Machine-learning estimates, not calculations

[ML-HSE06] GaP in F-43m, Hf migration by the interstitial mechanism, zinc-blende, charge +3: migration barrier = 1.94 eV
[ML-estimated HSE06] α-quartz SiO2, nearest-neighbor pair of Y in place of one Si atom and F in place of one O atom: pair binding energy at total charge +1 = 1.88 eV
[surrogate HSE06] wurtzite GaN, nearest-neighbor pair of a zirconium atom occupying a gallium site and substitutional zirconium on the gallium sublattice: binding energy (positive if they attract) (Zr_Ga(+1) + Zr_Ga(+1) + e⁻ → Zr_Ga–Zr_Ga(+1)) = -0.11 eV
[estimated HSE06] 4H-SiC, complex of Cl at a C site and a Se atom occupying a Si site: binding energy (positive if they attract) (Cl_C(-1) + Se_Si(0) → Cl_C–Se_Si(-1)) = 1.85 eV
[ML-r2SCAN] ZnTe in F-43m, H migration by the interstitial mechanism, zinc-blende, charge -1: migration energy = 0.88 eV
[surrogate HSE06] Si3N4, Br interstitial in charge state +3, β-phase: migration barrier = 0.58 eV
[ML-HSE06 hybrid DFT] silicon (Si), vanadium interstitial paired with the O interstitial (remark: shallow levels aren't counted): (+2/+1) level relative to the valence band maximum = 0.22 eV
[ML-HSE06] Hf0.5Zr0.5O2 in hafnia's polar orthorhombic form, with Hf and Zr in alternate (001) planes, O interstitial directly beside Cu occupying one Zr site: binding energy with pair and constituents neutral = 1.49 eV
[ML-estimated HSE06] monoclinic HfO2, boron on the hafnium site paired with manganese on the hafnium site: binding energy (positive if they attract) (B_Hf(-1) + Mn_Hf(+1) → B_Hf–Mn_Hf(0)) = 0.94 eV
[estimated HSE06] θ-Al2O3, Ni_i interstitial next to an extra, interstitial O atom: equilibrium binding energy at the conduction band's bottom = 0.67 eV
[estimated HSE06] fluorite CeO2, Ce vacancy beside Ti substituting for Ce (remark: shallow levels aren't counted): +1/0 thermodynamic level (from VBM) = 0.95 eV
[ML-estimated HSE06] wurtzite AlN, Fe in place of one Al atom paired with Ti at an Al site (remark: shallow levels aren't counted): +1/0 ionization level above the VBM = 2.6 eV
[ML-predicted HSE06] bixbyite In2O3, complex of C at an interstitial site and Ti occupying one In site at nearest-neighbour separation (remark: shallow levels aren't counted): +5/+3 level below the conduction band minimum = 1.2 eV
[estimated HSE06] B1 MgO, interstitial Be next to interstitial F: fixed-charge binding energy for Be_i(+2) + F_i(-1) → Be_i–F_i(+1) = 1.51 eV
[surrogate r2SCAN] Nb in Im-3m, vacancy-mediated aluminum diffusion, bcc, on Nb's site, paired with a vacancy of Nb: kinetic barrier to long-range diffusion = 0.98 eV
[surrogate HSE06] zinc-blende InP, Cl on the P sublattice and Hf substituting for In side by side: complex binding energy with E_F at the valence band's top = -0.71 eV
[estimated HSE06] HfSiO4 in I41/amd, complex of C on the O sublattice and P on the Si sublattice at nearest-neighbour separation (remark: shallow levels aren't counted): E(-1/-3) − E_VBM = 6.59 eV
[surrogate HSE06] h-BN in P63/mmc, vacancy on the N sublattice adjacent to Ag occupying one B site (remark: shallow levels aren't counted): position of the 0/-1 level above the VBM = 1.99 eV
[ML-HSE06] InGaZnO4 in P2/m, Na substituting for Zn directly beside Sc occupying one Ga site, an ordered alloy: binding energy (positive if they attract) (Fermi level at the valence band's top) = 0.08 eV
[ML-estimated HSE06] CuAu-I ordered InGaAs2, S_As-N_i complex, an ordered alloy: binding energy associated with S_As(+1) + N_i(-1) → S_As–N_i(0) = 0.82 eV
[surrogate HSE06] bixbyite Y2O3, Te-on-O substitution paired with a single Zr atom replacing Y at nearest-neighbour distance: pair binding energy (Te_O(0) + Zr_Y(0) → Te_O–Zr_Y(0)) = 0.81 eV
[ML-HSE06] wurtzite ZnO, P at a site normally held by O immediately neighbouring a single Li interstitial (remark: shallow levels aren't counted): ε(+1/0) measured down from the conduction band edge = 1.55 eV
[estimated HSE06] Ga2O3, W_int with charge +2, β-phase: kinetic barrier to long-range diffusion = 1.34 eV
[surrogate r2SCAN] SnO in P4/nmm, interstitial Sb diffusion, tetragonal, charge -1: long-range migration barrier = 0.81 eV
[ML-HSE06] zinc-blende CdTe, Ge_Cd-N_Te complex: energy gain upon Ge_Cd(0) + N_Te(-1) → Ge_Cd–N_Te(-1) = 0.4 eV
[ML-predicted HSE06] rhombohedral LaAlO3 in R-3c, S_O substitution paired with a Mn_i interstitial: stabilization energy of the pair in S_O(+2) + Mn_i(+3) → S_O–Mn_i(+5) = -0.37 eV
[ML-estimated HSE06] TiO2, mobile interstitial F carrying total charge +1, rutile: migration barrier = 1.95 eV
[estimated HSE06] zinc-blende ZnS, Mg_Zn substitution paired with a Mg_Zn substitution: complex binding energy with E_F at mid-gap = 0.04 eV
[ML-estimated HSE06] hexagonal La2O3 in P-3m1, Ge on La's site next to Li on La's site: binding energy (attraction positive) for Ge_La(-1) + Li_La(-2) → Ge_La–Li_La(-3) = 0.16 eV
[ML-HSE06] monoclinic ZrO2, first-neighbour pair formed by the Ga_Zr substitutional defect and an extra O atom between lattice sites: binding energy (positive if they attract) (between neutral defects) = 1.12 eV
[ML-predicted HSE06] SiGe, ordered as zinc blende (the real alloy is random), one Cr atom in an interstitial position as a nearest neighbour of the Ga-on-Si substitution: binding energy associated with Ga_Si(-1) + Cr_i(+2) → Ga_Si–Cr_i(+1) = 0.82 eV
[ML-HSE06] ZnSe, As_i^+3, zinc-blende: migration enthalpy = 1.05 eV